Rough figures, taken from calculations and perturbed at random.

The binding energy (positive if they attract) (Li_Be(-1) + v_Be(-1) → Li_Be–v_Be(-2)) for the vacancy-lithium pair (V_Be–Li_Be) in bromellite (beryllium oxide) (remark: Li_Be–v_Be can rearrange into a lower defect), according to approximate PBE0, is about -0.1 eV.
For Ge/Sn0.09375Si0.90625, coherently strained to (001)-oriented Ge, the hole barrier from the first layer into the second expected from approximate HSE06 + SOC is 0.44 eV.
For a Σ = 5 (210) boundary in rhodium containing sulfur in interstitial void 1, approximate r²SCAN gives the segregation energy per defect as about -1.7 eV.
The approximate r²SCAN with hybrid band edges functional places the hole barrier for amorphous Si0.8Ti0.2O2 on 4H-SiC (remark: a learned potential made the glass) at 3.09 eV.
The table lists the approximate r²SCAN segregation energy at the deepest site for Ir with Al in solid solution (550 K) as about -0.39 eV.
The transition level above valence band (0/-2) that approximate r²SCAN assigns to the hydrogen-nitrogen pair (H_i–N_O) in θ-alumina is 5.01 eV.
Result for a crystalline Lu electrode on amorphous ZrO2 (remark: a learned potential made the glass), approximate r²SCAN level, unrelaxed work of separation: about 6.21 J/m².
The value we adopt for the approximate r²SCAN free energy of segregation to grain boundaries of Cr in Pt at 900 K is about 0.10 eV.
For the vacancy-tungsten pair (V_In–W_In) in c-indium oxide (remark: the host may rearrange around W_In–v_In(+3)), we find the approximate HSE metastable transition level below conduction band (+3/+2) to be about 0.86 eV.
The approximate r²SCAN top of the highest hop in which the guest moves for diffusion of the S_N-V_N complex in β-silicon nitride (P63/m, No. 176, q = +2) is about 5.1 eV.
Density functional theory with approximate r²SCAN with HSE06 band edges puts the hole barrier for Dy on BP(001) (remark: this method failed a lab check: a barrier's change between two contacts on one III–V crystal; this method failed a lab check: a barrier's change between two nitrides or other such compounds on Si or Ge; 4f levels left out) at about 1.53 eV.
Modelling C migration by the interstitial mechanism in Y2O3 (Ia-3, bixbyite, charge +4) with approximate r²SCAN, one finds that the migration barrier (in all three dimensions) is about 1.99 eV.
Turning to WSSe/PtSeTe bilayer (remark: this method failed a lab check: barrier for holes), the approximate r²SCAN+rVV10 with HSE06 band edges hole barrier from the lower sheet into the upper amounts to 0.8 eV.
Next is a vacancy of S next to a vacancy of S in zinc-blende ZnS (F-43m), where approximate HSE puts the binding energy (positive if they attract) (between neutral defects) at about 0.0 eV.
Q: What is the approximate HSE metastable transition level below conduction band (+2/+1) for the hydrogen-germanium pair (H_i–Ge_Al) in alpha-alumina (R-3c, No. 167)? A: 3.37 eV.
System: GaN/Ga0.8125In0.1875N, coherently strained to (10−10)-oriented GaN; functional: approximate HSE06 + SOC; electron barrier from the first layer into the second: about -0.3 eV.
